compound & method & remark & total dielectric constant (electronic + ionic) \\
\hline
amorphous Nb69Si31 oxide & ML-DFT-r2SCAN & a learned potential made the glass & 13.8 \\
amorphous Si49B40Mg11 oxide & ML-DFT-r2SCAN & a learned potential made the glass & 4.21 \\
54TiO2·24.1Nb2O5·21.9Al2O3 glass & ML-DFT-r2SCAN & a learned potential made the glass & 19.9 \\
amorphous As31Sb28S32Se9 & ML-DFT-r2SCAN & a learned potential made the glass & 18.8 \\
As22S78 glass & ML-DFT-r2SCAN & a learned potential made the glass & 6.41 \\
Si0.92Ga0.08O0.388N1.048 glass & ML-DFT-r2SCAN & a learned potential made the glass & 7.8 \\
78HfO2·22In2O3 glass & ML-DFT-r2SCAN & a learned potential made the glass & 18.2 \\
66HfO2·34ZnO glass & ML-DFT-r2SCAN & a learned potential made the glass & 18.1 \\